ML-DFT-r2SCAN predicts that a dilute Fe impurity in bcc Rh has an enthalpy of solution from the pure element of -0.5 eV.
ML-DFT-r2SCAN predicts that MgSO₄ (C2/c, monoclinic) has a compression modulus of 65 GPa.
ML-r²SCAN+rVV10 gives the Ag(110)/WS₂ monolayer contact an unrelaxed work of adhesion of 0.7 J/m².
ML-HSE06 + SOC predicts that an AlP/Al₀.₁₈₇₅Ga₀.₈₁₂₅As₀.₃₁₂₅P₀.₆₈₇₅ heterostructure grown on GaAs(001) (remark: this method failed a lab check) has a conduction band offset (Al₀.₁₈₇₅Ga₀.₈₁₂₅As₀.₃₁₂₅P₀.₆₈₇₅ relative to AlP) of 0.5 eV.
ML-r²SCAN+rVV10 gives ThN(110) with a MgAu(100) overlayer, fit 2 (remark: this method failed a lab check) a W_sep of 2.4 J/m².
ML-DFT-r2SCAN gives Li2InRhF8 (P21212) (at 300 K) a kL (no isotope scattering) of 2.6 W/(m K).
ML-r²SCAN+rVV10 predicts that Cd and Hg on each other's sites in CdHgSb2S6 (C2/m) (charge: 0) has an energy cost of swapping two nearby atoms of 0.0 eV.
ML-DFT-r2SCAN gives neutral V_C in MgC₂ (P4₂/mnm, tetragonal) (C-rich) a defect formation enthalpy ΔHf of 1.9 eV.
ML-r²SCAN+rVV10 predicts that Ba₂ZrO₄(001) with a Na(100) overlayer, fit 2 (remark: this method failed a lab check) has a W_sep of 0.4 J/m².
an ML model of the study of a defect (r²SCAN, against HSE06's band edges) predicts that interstitial H in GaAl7O12 (R-3) (remark: further charges may be stable) has a defect formation energy (DFE) with EF at the center of the band gap, under defect-favoring growth conditions of 2.0 eV.
ML-DFT-r2SCAN gives a dilute Y solute in W (Pm-3n) an enthalpy of solution from the pure element of 2.9 eV.
ML-DFT-r2SCAN predicts that BaNbO2N (P4mm) (remark: without LO-TO splitting) has a maximum zone-center phonon frequency (no LO-TO splitting) of 819 cm-1.
ML-DFT-r2SCAN predicts that a dilute Cu impurity in Zr (P6₃/mmc, hexagonal) has an enthalpy of solution from the pure element of 0.6 eV.
ML-DFT-HSE06 predicts that the (010) surface plane of Ca₂Cu(OH)₆ (P2₁/c, monoclinic) (from the bulk band edges) has an IP of 6.0 eV.
ML-r²SCAN+rVV10 predicts that the (02-21) surface of KErS2 (R-3m) has a surface energy per unit area of 0.7 J/m².
ML-DFT-HSE06 gives the (013) surface plane of Sn₃(As₂O₇)₂ (F222, orthorhombic) (from the bulk band edges) an IP of 7.6 eV.
ML-DFT-r2SCAN gives Ca₉GaBr₁₅Cl₆ (C2/m, monoclinic) an effective mass of holes of 5 m₀.
ML-r²SCAN+rVV10 predicts that the (111) surface of Ba2DySbO6 (Fm-3m) (remark: 4f levels left out) has an IP of 3.3 eV.
ML-r²SCAN+rVV10 gives CaO(100) with a WN(0001) overlayer (remark: this method failed a lab check) a W_sep of 1.6 J/m².
ML-DFT-r2SCAN predicts that La₃Ga₁₀Ni₇Ge₅ (P4/mmm, tetragonal) has a compression modulus of 108 GPa.
ML-HSE06 + SOC predicts that an In₀.₁₈₇₅Al₀.₆₂₅Ga₀.₁₈₇₅P/AlGaP (Al fraction 0.1875) heterostructure grown on GaP(001) (remark: this method failed a lab check) has a conduction band offset (Al₀.₁₈₇₅Ga₀.₈₁₂₅P relative to In₀.₁₈₇₅Al₀.₆₂₅Ga₀.₁₈₇₅P) of 0.3 eV.
ML-DFT-r2SCAN predicts that a-SiO₂/a-HfO₂ (oxide layer: 75% Nd + 25% Ce) (remark: a learned potential made the glass; this method failed a lab check; the HfO2 is largely crystalline) has a shift in threshold voltage of -0.54 V.
ML-r²SCAN+rVV10 gives the TaN(110)/Sb₂Te₃ monolayer contact an unrelaxed work of adhesion of 3.0 J/m².
ML-DFT-r2SCAN gives a-MgSiOxNy (Mg:Si = 52:48, O:N = 93:7) (remark: a learned potential made the glass) an estimated Eg including tail states of 3.7 eV.
ML-r²SCAN+rVV10 predicts that C₁₇H₁₂O₅ (P2₁, monoclinic) has a conduction-band effective mass of 8 m₀.
ML-HSE06 + SOC predicts that InAs0.75P0.25/Al0.75Ga0.25As0.625Sb0.375 on InAs0.625P0.375(001) (remark: this method failed a lab check) has a valence band offset (InAs₀.₇₅P₀.₂₅ relative to Al₀.₇₅Ga₀.₂₅As₀.₆₂₅Sb₀.₃₇₅) of -0.2 eV.
ML-DFT-r2SCAN predicts that neutral V_Ni in Zn₂Ni₂C (P4/mbm, tetragonal) (Ni-rich) has a defect formation enthalpy ΔHf of 1.0 eV.
ML-r²SCAN+rVV10 gives Cu3Ag5Te20Rh2Au10 (P-3) (remark: without LO-TO splitting) a maximum zone-center phonon frequency (no LO-TO splitting) of 200 cm-1.
ML-DFT-r2SCAN predicts that B_Sn in SnO₂ (P4₂/mnm, tetragonal) (remark: further charges may be stable) has a (0/-) thermodynamic transition level above the valence band edge of 1.2 eV.
ML-DFT-r2SCAN gives KLi₂Pb₃Mg₃In₃Se₁₂ (I222, orthorhombic) an electronic dielectric constant of 7.5.
ML-DFT-HSE06 predicts that Si on B's site in Ba7Zr(BO3)6 (R-3) (remark: further charges may be stable) has a (+/0) thermodynamic transition level above the valence band edge of 4.1 eV.
ML-DFT-HSE06 gives Lu_Sr in SrAu₂O₄ (I4₁/a, tetragonal) (remark: further charges may be stable) a (+/0) thermodynamic transition level above the valence band edge of 2.7 eV.